Surrogate-model predictions

hexagonal rhenium(0001)/cubic strontium chloride (111); ML-r2SCAN+rVV10 (remark: this method failed a lab check: work of separation); ideal work of separation (W_sep) 0.62 J/m2
rhombohedral titanium(III) oxide (11-20)/cubic lanthanum(111); ML-r2SCAN+rVV10; ideal work of separation (W_sep) 2.04 J/m2
I4/mcm Mo5Si3(100) on Fm-3m NaH(100); ML-r2SCAN+rVV10 (remark: this method failed a lab check: work of separation); ideal work of separation (W_sep) 1.39 J/m2